Machine-learning estimates, not calculations

1. orthorhombic LiC(112) with an orthorhombic InBr(010) overlayer: surrogate r2SCAN+rVV10 W_sep 0.4 J/m²
2. cubic RbCaF₃(110) with a tetragonal Mo₃B₂(100) overlayer: surrogate r2SCAN+rVV10 (remark: this method failed a lab check: work of separation) W_sep 1.1 J/m²
3. tetragonal AlInP₂(112) [zincblende (110)] with a cubic ZnSe(110) overlayer: surrogate r2SCAN+rVV10 W_sep 1.5 J/m²
4. orthorhombic Ni₃B(010) with an orthorhombic TiSi(110) overlayer: surrogate r2SCAN+rVV10 W_sep 4.7 J/m²
5. trigonal MgI₂(0001) with an orthorhombic PdF₄(100) overlayer: surrogate r2SCAN+rVV10 W_sep 0.4 J/m²
6. cubic Ar(100) with a cubic Fe(110) overlayer: surrogate r2SCAN+rVV10 (remark: this method failed a lab check: work of separation) W_sep 0.1 J/m²
7. hexagonal SrAg₅(0001) with a monoclinic HfTe₃(001) overlayer: surrogate r2SCAN+rVV10 W_sep 1.1 J/m²
8. Au(001) on MoSi-ended Mo3Si(001) (A15 structure): surrogate r2SCAN+rVV10 (remark: this method has passed no lab check, and failed one on pairs that react) W_sep 2.9 J/m²
9. tetragonal PrOI(001) with a monoclinic Ga₄GeO₈(001) overlayer: surrogate r2SCAN+rVV10 W_sep 0.3 J/m²
10. W(100) (Im3̄m) with an orthorhombic SrNbO₃(010) overlayer: surrogate r2SCAN+rVV10 W_sep 3.2 J/m²
11. orthorhombic NiB(010) with a hexagonal Mg(101̄0) overlayer: surrogate r2SCAN+rVV10 W_sep 2.3 J/m²
12. rhombohedral LaAlO₃(101̄4) with a rhombohedral CaCN₂(011̄2) overlayer: surrogate r2SCAN+rVV10 W_sep 1.1 J/m²
13. trigonal CaZn₂As₂(0001) with an orthorhombic RuGa₂(010) overlayer: surrogate r2SCAN+rVV10 W_sep 1.6 J/m²
14. orthorhombic Ca₃SiO(110) with an orthorhombic Zr₃AlN(001) overlayer: surrogate r2SCAN+rVV10 (remark: this method failed a lab check: work of separation) W_sep 1.6 J/m²
15. cubic Ca₃BiN(100) with a hexagonal Ru(0001) overlayer: surrogate r2SCAN+rVV10 (remark: this method failed a lab check: work of separation) W_sep 1.9 J/m²
16. Co(0001) on top of CdF₂(111) (fluorite type): surrogate r2SCAN+rVV10 (remark: this method failed a lab check: a work of adhesion's change between two substrates) W_sep 0.8 J/m²
17. cubic Pd(111) with a rhombohedral NiS(101̄1) overlayer: surrogate r2SCAN+rVV10 W_sep 2.5 J/m²
18. cubic Rb₂Se(111) with a cubic SrTl(111) overlayer: surrogate r2SCAN+rVV10 (remark: this method failed a lab check: work of separation) W_sep 0.7 J/m²
19. orthorhombic Cu₃AsS₄(010) with a hexagonal Re(101̄0) overlayer: surrogate r2SCAN+rVV10 (remark: this method failed a lab check: work of separation) W_sep 3.3 J/m²
20. tetragonal Zr₂Ni(110) with a rhombohedral MoB₂(101̄4) overlayer: surrogate r2SCAN+rVV10 W_sep 4.2 J/m²
21. Pnma NiSi(111) on P6/mmm TiB2(10-11): surrogate r2SCAN+rVV10 W_sep 3.8 J/m²
22. cubic PrB₆(111) with a hexagonal BaAg₅(0001) overlayer: surrogate r2SCAN+rVV10 W_sep 1.6 J/m²
23. rhombohedral MoS₂(0001) with an orthorhombic SrNbO₃(100) overlayer: surrogate r2SCAN+rVV10 (remark: this method failed a lab check: work of separation) W_sep 1.1 J/m²
24. tetragonal Sn(110) with a cubic RuAl(111) overlayer: surrogate r2SCAN+rVV10 W_sep 3.7 J/m²